Machine-learning estimates for real and hypothetical materials:

formula, symmetry, functional, r2SCAN-calculated average linear thermal expansivity at T = 300 K [10⁻⁶/K]
MgTiO3, No. 63, "ML-r²SCAN, quasi-harmonic to first order", 11.1